Values estimated by a neural network for real and hypothetical materials

When BiNpS$_4$ (P4/mmm, no. 123) is calculated with ML-r2SCAN+rVV10 shifted to the HSE06 gap, the energy at which direct absorption first reaches 1 per micrometre is 1.36 eV.
We ran ML-r2SCAN+rVV10 shifted to the HSE06 gap on RbGaTe$_2$ (I4/mcm, no. 140) and found that its energy at which direct absorption first reaches 1 per micrometre is 2.61 eV.
When Cs$_2$Gd$_2$S$_3$O (Cm, no. 8) is calculated with ML-r2SCAN+rVV10 shifted to the HSE06 gap, the energy at which direct absorption first reaches 1 per micrometre is 3.59 eV.
When K2As4S7 (P21/c) is calculated with ML-r2SCAN+rVV10 shifted to the HSE06 gap, the energy at which direct absorption first reaches 1 per micrometre is 2.69 eV.
When C10H10AsN11 (C2221) is calculated with ML-r2SCAN+rVV10 shifted to the HSE06 gap, the energy at which direct absorption first reaches 1 per micrometre is 4.73 eV.
When CaTl$_{12}$Ge$_3$I$_{10}$Br$_{10}$ (P3m1, no. 156) is calculated with ML-r2SCAN+rVV10 shifted to the HSE06 gap, the energy at which direct absorption first reaches 1 per micrometre is 2.57 eV.
We ran ML-r2SCAN shifted to the HSE06 gap with spin–orbit coupling on Cs$_6$CaMn$_2$Hg$_3$Po$_4$ (Fm$\bar{3}$m, no. 225) and found that its energy at which direct absorption first reaches 1 per micrometre is 1.63 eV.
When Rb$_2$PaNpO$_6$ (Fm$\bar{3}$m, no. 225) is calculated with ML-r2SCAN shifted to the HSE06 gap, the energy at which direct absorption first reaches 1 per micrometre is 3.40 eV.